Machine-learning estimates, not calculations

Q: What does estimated r2SCAN+rVV10 give for YGa$_{2}$ (0001) on top of Ti$_{2}$AlC (0001)?
A: The ideal work of separation is 3.66 J/m^2.

Task: estimate the estimated r2SCAN+rVV10 result for SiGe (110) on top of Ca$_{3}$SiO (100).
Answer: ideal work of separation 1.61 J/m^2

Q: What does estimated r2SCAN+rVV10 give for P213 CoSi(110) on Pnnm NiSb2(101)?
A: The ideal work of separation is 1.78 J/m^2.

Q: What does estimated r2SCAN+rVV10 give for Ba$_{3}$SiO$_{5}$ (001) on top of hexagonal CdSe (11$\bar{2}$0)?
A: The ideal work of separation is 0.89 J/m^2.

Task: estimate the estimated r2SCAN+rVV10 result for I4/mcm Hf2Ge(211) on P-3m1 PdTe2(0001).
Answer: ideal work of separation 1.88 J/m^2

Q: What does estimated r2SCAN+rVV10 give for CoPt (100) on top of AlN (10$\bar{1}$0) (remark: this method failed a lab check: work of separation)?
A: The ideal work of separation is 2.14 J/m^2.

Q: What does estimated r2SCAN+rVV10 give for Cu(001) on SrF2(111) (fluorite structure) (remark: this method failed a lab check: a work of adhesion's change between two substrates)?
A: The ideal work of separation is 0.49 J/m^2.

Task: estimate the estimated r2SCAN+rVV10 result for TaP (101) on top of LaSF (001) (remark: this method failed a lab check: work of separation).
Answer: ideal work of separation 1.02 J/m^2

Q: What does estimated r2SCAN+rVV10 give for MgF$_{2}$ (100) on top of CuRhO$_{2}$ (01$\bar{1}$2)?
A: The ideal work of separation is 0.85 J/m^2.

Q: What does estimated r2SCAN+rVV10 give for LaPt$_{2}$ (111) on top of NbIr$_{3}$ (110)?
A: The ideal work of separation is 4.23 J/m^2.

Task: estimate the estimated r2SCAN+rVV10 result for Ir (111) on a PbO (001) (litharge structure) substrate (remark: this method failed a lab check: a work of adhesion's change between two substrates).
Answer: ideal work of separation 1.17 J/m^2

Task: estimate the estimated r2SCAN+rVV10 result for R-3m RbSmO2(10-14) on Cmcm Gd3NbO7(010).
Answer: ideal work of separation 1.11 J/m^2

Q: What does estimated r2SCAN+rVV10 give for BaMg$_{2}$P$_{2}$ (0001) on top of TlBr (110)?
A: The ideal work of separation is 0.65 J/m^2.

Q: What does estimated r2SCAN+rVV10 give for PbTe (110) on top of SnO$_{2}$ (100)?
A: The ideal work of separation is 0.87 J/m^2.

Q: What does estimated r2SCAN+rVV10 give for Zr$_{2}$Se (100) on top of Be (10$\bar{1}$0)?
A: The ideal work of separation is 2.15 J/m^2.

Q: What does estimated r2SCAN+rVV10 give for Pm-3n Mo3Ge(110) on I4/mcm Nb5Ge3(110)?
A: The ideal work of separation is 4.86 J/m^2.

Task: estimate the estimated r2SCAN+rVV10 result for DyH$_{2}$ (110) on top of TaB (001).
Answer: ideal work of separation 2.62 J/m^2

Q: What does estimated r2SCAN+rVV10 give for MoC (10$\bar{1}$0) on top of BeTe (100) (remark: this method failed a lab check: work of separation)?
A: The ideal work of separation is 1.53 J/m^2.

Q: What does estimated r2SCAN+rVV10 give for AgGaTe$_{2}$ (110) on top of PbSe (110)?
A: The ideal work of separation is 0.72 J/m^2.

Q: What does estimated r2SCAN+rVV10 give for CuAu$_{3}$ (111) on top of MgB$_{9}$N (0001) (remark: this method failed a lab check: work of separation)?
A: The ideal work of separation is 2.54 J/m^2.

Task: estimate the estimated r2SCAN+rVV10 result for P42/mnm MoO2(101) on I-4 Ti3Ge(101).
Answer: ideal work of separation 4.01 J/m^2

Task: estimate the estimated r2SCAN+rVV10 result for Al (001) on a Sc-terminated ScB$_{2}$ (11$\bar{2}$1) (aluminium diboride structure) substrate (remark: this method has passed no lab check, and failed one on pairs that react).
Answer: ideal work of separation 2.09 J/m^2

Q: What does estimated r2SCAN+rVV10 give for Pm-3m SrTl(111) on Pm-3m ScRh3(110)?
A: The ideal work of separation is 2.69 J/m^2.

Q: What does estimated r2SCAN+rVV10 give for Ti$_{3}$AlC (100) on top of BaHCl (001) (remark: this method failed a lab check: work of separation)?
A: The ideal work of separation is 0.95 J/m^2.